Estimates, from a fitted model

# ML-estimated characteristic Debye temperature [K]; ML-estimated modulus of rigidity [GPa]; ML-estimated modulus of compression [GPa]; ML-estimated enthalpy of formation ΔH_f [eV/atom]; ML-estimated average atomic volume [Å³]
TbPtAs: 241 47.6 120 -1.26 20
Li8SiS6: 448 23.6 41 -1.42 16.7
Mn2Rh: 384 75 130 -0.27 13.8
LuAlGa4: 276 37.3 78 -0.38 18.4
ZrNbSb: 296 58 120 -0.67 21
TmB2Ru: 483 123 200 -0.71 12.0
TmPd2Sn0.2Ge0.8: 232 34.0 120 -0.94 17.6
Zr2AlSi: 438 77 120 -0.81 18.7
EuIn4Rh: 206 34.9 68 -0.54 23
Mn7Nb3: 415 96 170 -0.15 13.6
GaGdSr: 204 21.8 36 -0.43 31
HoRu2CP: 364 96 190 -0.74 14.3
La0.98Bi0.567V0.243Te1.21: 184 25.9 55 -1.34 31
Ba0.42Ni4Sn6.43Sb5.57: 270 44.4 90 -0.27 23
AgGePS4: 219 14.1 27 -0.34 22
BaZnS4W: 224 20.6 36 -1.25 24
Ga20TeW4: 258 49.0 90 -0.10 18.4
TiVAs: 431 75 140 -0.74 15.1
I4/mcm Te5GeS2: 170 14.1 24 -0.09 29
CoI3: 122 8.1 14 -0.26 34
KRu2As2: 226 27.0 44 -0.45 21
CeAl2Ni5: 368 60 130 -0.54 13.8
SrCoAgO2: 275 41.3 90 -1.57 14.6
DyFeO2.95S0.05: 478 83 190 -2.84 11.3